Rough figures, taken from calculations and perturbed at random

We ran approximate HSE06 on a gallium dopant on an aluminum site next to a titanium dopant on an aluminum site (Ga<sub>Al</sub>–Ti<sub>Al</sub>) in alpha-Al<sub>2</sub>O<sub>3</sub> (R-3c) and found that its pairing energy for Fermi level in the middle of the gap (> 0 is attractive) is 0.03 eV.
When an aluminum dopant on a silicon site next to a missing oxygen atom (Al<sub>Si</sub>–V<sub>O</sub>) in low quartz (SiO<sub>2</sub>) is calculated with approximate HSE06, the pairing energy for Al<sub>Si</sub><sup>-1</sup> + V<sub>O</sub><sup>0</sup> -> (Al<sub>Si</sub>–V<sub>O</sub>)<sup>-1</sup> (> 0 is attractive) is 0.35 eV.
We ran approximate HSE06 on an aluminum dopant on a zirconium site next to a scandium dopant on a hafnium site (Al<sub>Zr</sub>–Sc<sub>Hf</sub>) in ordered Hf<sub>0.5</sub>Zr<sub>0.5</sub>O<sub>2</sub> (Pc) (ordered alloy) (remark: the host may rearrange around Al_Zr–Sc_Hf(0); Al_Zr–Sc_Hf can rearrange into a lower defect) and found that its pairing energy for Al<sub>Zr</sub><sup>0</sup> + Sc<sub>Hf</sub><sup>0</sup> -> (Al<sub>Zr</sub>–Sc<sub>Hf</sub>)<sup>0</sup> (> 0 is attractive) is 1.27 eV.
When O on S's site next to Re on Mo's site in 2H-MoS2 (P63/mmc) is calculated with approximate HSE06 (remark: the donor level of Re_Mo is probably too deep), the pairing energy for neutral pair from neutral constituents (> 0 is attractive) is -0.13 eV.
We ran approximate HSE06 on P on Si's site next to Si on N's site in beta-Si3N4 (P63/m) (remark: P_Si–Si_N(-1) can rearrange into a lower defect; P_Si–Si_N(-2) can rearrange into a lower defect; P_Si–Si_N can rearrange into a lower defect) and found that its trap level E<sub>t</sub> − E<sub>v</sub> (-1/-2) is 5.06 eV.
When a strontium dopant on a lanthanum site next to a missing lanthanum atom (Sr<sub>La</sub>–V<sub>La</sub>) in rhombohedral LaAlO<sub>3</sub> (R-3c) is calculated with approximate HSE06 (remark: Sr_La–v_La(+1) has rearranged away from the named sites; the host may rearrange around Sr_La–v_La(+1); a lower state of Sr_La–v_La(+1) may be missing; Sr_La–v_La(0) has rearranged away from the named sites; the host may rearrange around Sr_La–v_La(0)), the donor ionization energy (+1/0) is 4.62 eV.
When a carbon dopant on an arsenic site next to an indium dopant on a gallium site (C<sub>As</sub>–In<sub>Ga</sub>) in cubic GaAs is calculated with approximate HSE06, the pairing energy for neutral pair from neutral constituents (> 0 is attractive) is 0.28 eV.
When Ar<sub>i</sub> diffusion in cuprite Cu<sub>2</sub>O (charge state 0) is calculated with approximate r2SCAN, the energy barrier for three-dimensional migration is 0.08 eV.
We ran approximate r2SCAN on Zr<sub>i</sub> diffusion in wurtzite GaN (charge state +2) and found that its migration barrier in the (0 0 1) plane is 1.6 eV.
When Ga on In's site next to N on O's site in bixbyite In2O3 (Ia-3) is calculated with approximate HSE06, the acceptor ionization energy (0/-1) is 2.1 eV.
We ran approximate HSE06 on W on Hf's site next to a vacancy of O in monoclinic HfO2 (P21/c) and found that its pairing energy for W<sub>Hf</sub><sup>0</sup> + V<sub>O</sub><sup>0</sup> -> (W<sub>Hf</sub>–V<sub>O</sub>)<sup>0</sup> (> 0 is attractive) is 0.82 eV.
When Sn<sub>i</sub> diffusion in 3C-SiC (charge state +4) is calculated with approximate HSE06, the energy barrier for three-dimensional migration is 5.27 eV.
When a missing oxygen atom next to a missing silicon atom (V<sub>O</sub>–V<sub>Si</sub>) in zircon (ZrSiO<sub>4</sub>) is calculated with approximate HSE06 (remark: v_O–v_Si(+2) can rearrange into a lower defect; the host may rearrange around v_O–v_Si(+2); v_O–v_Si can rearrange into a lower defect; v_Si(0) can rearrange into a lower defect; the host may rearrange around v_Si(0); v_Si can rearrange into a lower defect), the pairing energy for V<sub>O</sub><sup>+2</sup> + V<sub>Si</sub><sup>0</sup> -> (V<sub>O</sub>–V<sub>Si</sub>)<sup>+2</sup> (> 0 is attractive) is 3.12 eV.
We ran approximate HSE06 on H<sub>i</sub> diffusion in orthorhombic Si<sub>2</sub>N<sub>2</sub>O (charge state -1) and found that its migration energy barrier along the [0 1 0] direction is 0.63 eV.
We ran approximate HSE06 on a missing germanium atom (V<sub>Ge</sub>) in quartz-type GeO<sub>2</sub> (remark: v_Ge can rearrange into a lower defect) and found that its trap level E<sub>t</sub> − E<sub>v</sub> (0/-2) is 3.36 eV.
We ran approximate HSE06 on Hf on In's site next to Hf on In's site in InGaZnO4 (P2/m) (an ordered alloy) and found that its pairing energy for Hf<sub>In</sub><sup>+1</sup> + Hf<sub>In</sub><sup>+1</sup> -> (Hf<sub>In</sub>–Hf<sub>In</sub>)<sup>+2</sup> (> 0 is attractive) is 0.06 eV.
When a chlorine dopant on an oxygen site next to a missing zirconium atom (Cl<sub>O</sub>–V<sub>Zr</sub>) in m-ZrO<sub>2</sub> is calculated with approximate HSE06 (remark: Cl_O–v_Zr can rearrange into a lower defect; v_Zr can rearrange into a lower defect), the pairing energy for Fermi level at the conduction band minimum (> 0 is attractive) is 2.56 eV.
When N<sub>i</sub> diffusion in wurtzite BeO (charge state -3) is calculated with approximate r2SCAN, the energy barrier for three-dimensional migration is 3.28 eV.
When a germanium dopant on a lanthanum site next to interstitial oxygen (Ge<sub>La</sub>–O<sub>i</sub>) in hexagonal La<sub>2</sub>O<sub>3</sub> (P-3m1) is calculated with approximate HSE06, the trap level E<sub>t</sub> − E<sub>v</sub> (+2/+1) is 1.3 eV.
When a selenium dopant on a phosphorus site next to a missing phosphorus atom (Se<sub>P</sub>–V<sub>P</sub>) in ZB InP is calculated with approximate HSE06 (remark: the host may rearrange around Se_P–v_P(0)), the pairing energy for Se<sub>P</sub><sup>+1</sup> + V<sub>P</sub><sup>-1</sup> -> (Se<sub>P</sub>–V<sub>P</sub>)<sup>0</sup> (> 0 is attractive) is 0.31 eV.
When a silicon dopant on an aluminum site next to a missing nitrogen atom (Si<sub>Al</sub>–V<sub>N</sub>) in wurtzite AlN (P6<sub>3</sub>mc) is calculated with approximate HSE06, the acceptor ionization energy (0/-1) is 4.45 eV.
We ran approximate HSE06 on the hydrogen interstitial (H<sub>i</sub>) in rutile (TiO<sub>2</sub>) (remark: sensitive to the host's soft mode) and found that its trap level E<sub>t</sub> − E<sub>v</sub> (+1/0) is 3.09 eV.
When Cl<sub>i</sub> diffusion in bulk 2H-WS<sub>2</sub> (charge state +1) is calculated with approximate r2SCAN, the migration barrier in the (0 0 1) plane is 0.34 eV.
We ran approximate r2SCAN on C<sub>i</sub> diffusion in rhombohedral YOF (charge state -2) (remark: At the highest saddle the closed shell isn't the lowest electronic state) and found that its migration barrier in the (0 0 1) plane is 2.84 eV.